Estimates, from a fitted model

# ML-estimated C12 [GPa]; ML-estimated modulus of compression [GPa]
Fe0.93Co0.07 130 158
Tc0.09Ru0.91 180 315
Ba0.97Pd0.03BrF 28 41.4
HoNi2P2C 110 165
CrPd2 130 166
LaSm 24 33.0
V0.2Hf0.8 75 98
MgNb2Pb3Se9 25 40.3
Fe0.44Ni0.56 130 173
Cu0.74Au0.26 (No. 225) 130 153
Nb0.76Cr0.24 (No. 229) 140 184
Mo0.06Pd0.94 150 196
TmNi2Te2C 46 69
Co2.92Zn1.08 130 155
Bi2Te2O7 31 50.0
Zn7Ni 68 101